Surrogate-model predictions

ML-estimated HSE06 gives a nearest-neighbor pair of Cd on the Hf site and a Ca_Hf substitution in monoclinic HfO2 (space group P21/c) a binding energy (positive if they attract) (Ca_Hf(0) + Cd_Hf(0) → Ca_Hf–Cd_Hf(0)) of 0.89 eV.